Estimates, from a fitted model

# ML-estimated modulus of compression [GPa]; ML-estimated indentation hardness [GPa]; ML-estimated Debye temperature [K]
Sm2ScSn2BiO10: 165 9.4 436
Cd0.93Ga0.07O: 140 4.08 327
O3SmYb: 153 8.8 395
Cs3.96K0.04SnO4: 29.2 1.81 160
nickel mononitride: 200 6.9 523
CuNa3(RhO3)2: 105 6.3 400
NaPb2: 29.4 0.51 122
Ce2MnSe4: 60 2.43 220